Output of a DFT surrogate for possibly hypothetical materials (not first-principles results).

Formula & Symmetry & Case & Functional & Remark & Result \\
\hline
BiIn2AlS6 & P21/m & In vacancy, in the growth that favours it most & ML-r²SCAN+rVV10 with HSE06 band edges & further charges may be stable & formation energy for EF in the middle of the band gap 1.79 eV \\
rhombohedral Mg₂P₂Se₆ & R-3 & N replacing Se (NSe), optimal growth conditions for forming the defect & ML-r²SCAN+rVV10 with HSE06 band edges & further charges may be stable & formation energy for EF in the middle of the band gap 1.61 eV \\
GeSi2O6 & C2/c & Al on Si's site, in the growth that favours it most & ML-r²SCAN with HSE06 band edges & further charges may be stable & formation energy for EF in the middle of the band gap 0.74 eV \\
Sr3Co(CN)3 & P63/m & C vacancy, in the growth that favours it most & ML-r²SCAN with HSE06 band edges & further charges may be stable & formation energy for EF in the middle of the band gap 0.95 eV \\
cubic ordered In₁.₅Al₀.₅O₃ & Ia-3 & interstitial O (Oᵢ), optimal growth conditions for forming the defect & ML-r²SCAN with HSE06 band edges & further charges may be stable & formation energy for EF in the middle of the band gap 2.71 eV \\
tetragonal AlCu₂InS₄ & I-42m & Ti replacing Al (TiAl), optimal growth conditions for forming the defect & ML-r²SCAN with HSE06 band edges & further charges may be stable & formation energy for EF in the middle of the band gap 0.62 eV \\
orthorhombic CaSe₄Y₂ & Pnma & Zr replacing Y (ZrY), optimal growth conditions for forming the defect & ML-r²SCAN with HSE06 band edges & further charges may be stable & formation energy for EF in the middle of the band gap -0.26 eV \\
Zn2TeS & R3m & F on S's site & an ML model of the study of a defect (r²SCAN+rVV10, against HSE06's band edges) & further charges may be stable & defect formation energy E_f (EF at midgap, most favorable chemical potentials) 1.32 eV \\
monoclinic N₅NiO₂P₃Sr & P2₁/c & missing O atom (VO), optimal growth conditions for forming the defect & ML-r²SCAN with HSE06 band edges & further charges may be stable & formation energy for EF in the middle of the band gap 1.46 eV \\
triclinic Ag₃O₁₂V₄ & P1 & Ni interstitial defect (Niᵢ), optimal growth conditions for forming the defect & ML-r²SCAN with HSE06 band edges & further charges may be stable & formation energy for EF in the middle of the band gap 0.49 eV \\
In4AsP3 & P-43m & interstitial H, in the growth that favours it most & ML-r²SCAN+rVV10 with HSE06 band edges & further charges may be stable & formation energy for EF in the middle of the band gap 1.47 eV \\
BaSO4 & Pnma & interstitial La, in the growth that favours it most & ML-r²SCAN with HSE06 band edges & further charges may be stable & formation energy for EF in the middle of the band gap 5.25 eV \\
Ba3MgV2O9 & P-3m1 & N on O's site, in the growth that favours it most & ML-r²SCAN with HSE06 band edges & further charges may be stable & formation energy for EF in the middle of the band gap 2.36 eV \\
triclinic AlInRb₂Se₄ & P-1 & Cr replacing In (CrIn), optimal growth conditions for forming the defect & ML-r²SCAN+rVV10 with HSE06 band edges & further charges may be stable & formation energy for EF in the middle of the band gap 0.90 eV \\
tetragonal copper magnesium tin selenide & I-4 & Sb replacing Sn (SbSn), optimal growth conditions for forming the defect & ML-r²SCAN with HSE06 band edges & further charges may be stable & formation energy for EF in the middle of the band gap 0.69 eV \\
orthorhombic Ca₄K₂LuTe₈Y & Cmce & missing Y atom (VY), optimal growth conditions for forming the defect & ML-r²SCAN with HSE06 band edges & further charges may be stable & formation energy for EF in the middle of the band gap 1.38 eV \\